Machine-learning estimates, not calculations

estimated HSE06 gives an yttrium dopant on a zinc site paired with lithium in an interstitial position in Se1 Zn1 (remark: shallow levels aren't counted) an ε(+2/+1) − E$_v$ of 2.41 eV.
surrogate HSE06 gives a barium dopant on a zirconium site paired with a germanium dopant on a zirconium site in monoclinic ZrO$_2$ (remark: shallow levels aren't counted) an ε(−2/−4) − E$_v$ of 4.3 eV.
ML-predicted HSE06 predicts that a beryllium dopant on an aluminum site paired with oxygen on the aluminum site in theta-Al$_2$O$_3$ [C2/m, no. 12] (remark: shallow levels aren't counted) has an ε(−3/−4) − E$_v$ of 5.65 eV.
surrogate HSE06 gives a boron dopant on a hafnium site paired with lithium in an interstitial position in monoclinic HfO$_2$ [P2$_1$/c, no. 14] (remark: shallow levels aren't counted) an ε(+1/0) − E$_v$ of 0.78 eV.
ML-predicted HSE06 gives a selenium dopant on a carbon site paired with cobalt in an interstitial position in 4H-SiC (remark: shallow levels aren't counted) an ε(+3/+1) − E$_v$ of 1.51 eV.
ML-HSE06 gives As on N's site next to interstitial Li in beta-Si3N4 [P63/m] (remark: shallow levels aren't counted) an ε(+2/+1) − E$_v$ of 0.46 eV.
ML-predicted HSE06 gives an oxygen dopant on a sulfur site paired with nitrogen in an interstitial position in 2H-MoS$_2$ (remark: shallow levels aren't counted) an ε(+1/0) − E$_v$ of 0.68 eV.
surrogate HSE06 gives a carbon dopant on a boron site paired with a fluorine dopant on a nitrogen site in hexagonal BN (remark: shallow levels aren't counted) an ε(+2/+1) − E$_v$ of 0.92 eV.